Machine-learning estimates, not calculations

Hf5Te4(100)/GaSb(110) interface by ML-estimated r2SCAN+rVV10 (remark: this method failed a lab check: work of separation) -> W_sep 0.52 J/m²
P63/mmc SrAgP(0001) on C2/c CaGa4O7(20-1) by ML-estimated r2SCAN+rVV10 -> W_sep 2.17 J/m²
Li(111)/TiGe2(001) interface by ML-estimated r2SCAN+rVV10 -> W_sep 1.86 J/m²
Ce(001) on PbWO4(001) (scheelite structure) by ML-estimated r2SCAN+rVV10 (remark: this method failed a lab check: a work of adhesion's change between two substrates) -> W_sep 1.76 J/m²
CuAu(101)/NbC(110) stack by ML-estimated r2SCAN+rVV10 (remark: this method has passed no lab check, and failed one on pairs that react) -> W_sep 3.29 J/m²
VTc(110)/Mo2C(101) interface by ML-estimated r2SCAN+rVV10 -> W_sep 4.81 J/m²
Hf5Si3(0001)/hexagonal Si3N4(0001) interface by ML-estimated r2SCAN+rVV10 (remark: this method failed a lab check: work of separation) -> W_sep 4.19 J/m²
Ag(111)/RuTe2(111) interface by ML-estimated r2SCAN+rVV10 (remark: this method failed a lab check: work of separation) -> W_sep 1.45 J/m²
Pm-3n Nb3Ge(100) on C2/c LuNbO4(010) by ML-estimated r2SCAN+rVV10 (remark: this method failed a lab check: work of separation) -> W_sep 1.67 J/m²
Ta2AlC(0001)/NbIr3(110) interface by ML-estimated r2SCAN+rVV10 -> W_sep 6.63 J/m²
Al(001)/Ta2C(01−11) stack by ML-estimated r2SCAN+rVV10 (remark: this method has passed no lab check, and failed one on pairs that react) -> W_sep 3.08 J/m²
Cr5B3(101)/Al(110) interface by ML-estimated r2SCAN+rVV10 -> W_sep 4.07 J/m²
PdSb2(100)/AuSn4(010) interface by ML-estimated r2SCAN+rVV10 -> W_sep 0.88 J/m²
TbAs(100)/Co2MnSi(111) interface by ML-estimated r2SCAN+rVV10 -> W_sep 2.7 J/m²
CdO(100)/Ba2ZnBi2(010) interface by ML-estimated r2SCAN+rVV10 -> W_sep 0.87 J/m²
P63mc ZnO(10-10) on Pnma Ca2SiO4(100) by ML-estimated r2SCAN+rVV10 -> W_sep 1.68 J/m²